Surrogate-model predictions

## Ta5Ge3 (110) with an AlB2-type YSi2 (11-20) overlayer
ML-estimated r2SCAN+rVV10 results
ideal work of separation (W_sep): 3.08 J m⁻²